Machine-learning estimates for materials that may not exist (not simulated directly).

Crystal  Space group  Case  Functional  Remark  Result
tetragonal InMoO₆Sb  P4₂nm  -  ML-r²SCAN and HSE06  -  maximum e31,f of a clamped film 0.124 C/m²
NaBa3WO6  R-3c  -  ML-r2SCAN meta-GGA  -  Debye characteristic temperature from the first moment of the phonon spectrum 492 K
tetragonal AlCuNb₁₆Pt₂Zn₂  I4̄2m  -  ML-r2SCAN meta-GGA  -  mean imaginary dielectric constant ε₂ due to interband transitions at wavelengths of 800 to 2500 nm 67.7
cubic Ag₃NbSe₄  P4̄3m  Nb(Ag), growth conditions giving the lowest defect formation energy  ML-r²SCAN+rVV10 with HSE06 band edges  further charges may be stable  E_f(q = +2, EF = E_VBM) 2.08 eV
orthorhombic Cs₂HfSb₂  Ibam  -  ML-r²SCAN+rVV10  -  estimated direct band gap with SOC 0.73 eV
cubic As₄Ir₄Na₃  I4̄3m  -  ML-r2SCAN meta-GGA  -  unsigned degree of spin polarisation at EF 10.7 %
CoCr2Se4  C2/m  -  ML-r²SCAN shifted to the HSE06 gap  -  birefringence value (Δn) at λ = 589 nm 0.62
monoclinic Cu₇Pd₄Sc₆Zn  C2/m  -  ML-r2SCAN meta-GGA  -  modulus of elasticity 91 GPa
PbCO2  Pnma  -  ML-r²SCAN + spin-orbit coupling  -  spin-splitting strength α in the conduction band 0.0000 eV Å
trigonal CdCl₆RbRh  P312  -  ML-r²SCAN+rVV10 shifted to the HSE06 gap  -  Abbe no. 21.8
triclinic NiO₆Sb₃  P1  -  ML-HSE06 hybrid DFT  -  double refraction 0.190
orthorhombic AlZr₂  Fmmm  -  ML-r2SCAN meta-GGA  -  cohesive energy of the solid 5.33 eV/atom
triclinic Ca₃CuO₁₄P₂V₂  P1̄  -  ML-r2SCAN meta-GGA  -  relative change in magnetic moment per unit volumetric strain, (dM/M)/(dV/V) 0.07
monoclinic Cu₄LuO₁₆Sc₇  P2/m  -  ML-r²SCAN+U  -  highest magnetic moment on any atom 0.68 μ_B
orthorhombic Bi₇Ga₇Li₁₄S₂₉Zn  Pmn2₁  -  ML-r2SCAN meta-GGA  -  modulus of elasticity 47.6 GPa
orthorhombic B₅BrMg₈N₁₀  Imma  T/K = 300  ML-r2SCAN meta-GGA  -  lattice thermal conductivity κL 9.0 W/m·K